Estimates for ideal, clean interfaces

## tetragonal Cu2ZnSnS4(100)/tetragonal BaHI(001) interface
surrogate r²SCAN+rVV10 results
interface separation energy: 0.2 J/m^2